Surrogate-model predictions

compound	functional	remark	work of separation [J/m²]
Ti2AlC (0001) covered by Ru7B3 (11-20)	estimated r2SCAN+rVV10	-	5.41
Bi2Ru2O7 (111) covered by Mo3Ge (111)	estimated r2SCAN+rVV10	-	3.44
P3121 Te(10-10) on R-3m Al4C3(0001)	estimated r2SCAN+rVV10	-	0.43
Fd-3m NdPt2(111) on Fm-3m Al(111)	estimated r2SCAN+rVV10	-	3.36
Mn3Ga (001) covered by Ti6Ge5 (010)	estimated r2SCAN+rVV10	-	3.39
NaMgF3 (101) covered by Ir (100)	estimated r2SCAN+rVV10	this method failed a lab check: work of separation	0.72
P63/mmc Tc(0001) on F-43m GaAs(110)	estimated r2SCAN+rVV10	this method failed a lab check: work of separation	2.32
Ba3GeO (010) covered by Ca4Bi2O (001)	estimated r2SCAN+rVV10	-	0.65
P4/nmm BaHBr(001) on R-3m BaTiF6(10-10)	estimated r2SCAN+rVV10	-	0.26
interface between Pt (111) and rutile-type RuO2 (101)	estimated r2SCAN+rVV10	this method has passed no lab check, and failed one on pairs that react	1.89
interface between Ti (0001) and β-YF3-type YF3 (111)	estimated r2SCAN+rVV10	this method failed a lab check: a work of adhesion's change between two substrates	1.34
Zr2Se (110) covered by Fe3Al2Si4 (010)	estimated r2SCAN+rVV10	-	3.37
cubic GaN (100) covered by MoC (10-10)	estimated r2SCAN+rVV10	this method failed a lab check: work of separation	4.26
P42/mnm TaO2(100) on R-3m RbTbSe2(10-14)	estimated r2SCAN+rVV10	this method failed a lab check: work of separation	0.61
P6/mmm LaGa2(0001) on P63mc CdSe(0001)B	estimated r2SCAN+rVV10	this method failed a lab check: work of separation	2.2
P212121 GeF2(011) on Pnma BeAl2O4(010)	estimated r2SCAN+rVV10	-	1.31
MgCl2 (0001) covered by Cu2SiS3 (010)	estimated r2SCAN+rVV10	-	0.17
Ta2B (211) covered by Zr2InN (0001)	estimated r2SCAN+rVV10	-	4.6
SrSn (010) covered by NbRu (101)	estimated r2SCAN+rVV10	-	1.97
interface between Ir (111) and rock salt-type TaC (001)	estimated r2SCAN+rVV10	this method has passed no lab check, and failed one on pairs that react	3.62
CuGaSe2 (110) covered by TiB2 (0001)	estimated r2SCAN+rVV10	this method failed a lab check: work of separation	3.15
Gd3GaO6 (110) covered by ScGe (001)	estimated r2SCAN+rVV10	this method failed a lab check: work of separation	1.52
TaB2 (0001) covered by MoP (10-10)	estimated r2SCAN+rVV10	-	4.35
Fm-3m Rh(100) on I4/mmm Ca4Bi2O(001)	estimated r2SCAN+rVV10	this method failed a lab check: work of separation	1.98